Machine-learning estimates, not calculations

ML-estimated HSE06 gives a pair made of interstitial vanadium and In incorporated on the Zr sublattice in baddeleyite (zirconium(IV) oxide) an association energy (E_F at midgap, isolated defects minus complex) of 0.75 eV. ML-estimated HSE06 gives Se on O's site next to Sn on Zn's site in wurtzite ZnO (P63mc) an association energy (Se_O⁰ + Sn_Zn⁺¹ ⇌ (Se_O-Sn_Zn)⁺¹, isolated defects minus complex) of -0.03 eV. estimated HSE06 predicts that Be on Al's site next to Sn on Al's site in α-Al2O3 (R-3c) has an association energy (E_F at the CBM, isolated defects minus complex) of -0.11 eV. ML-estimated HSE06 predicts that Al on C's site next to Na on C's site in C (Fd-3m) has an association energy (Al_C⁻¹ + Na_C⁰ ⇌ (Al_C-Na_C)⁻¹, isolated defects minus complex) of 4 eV.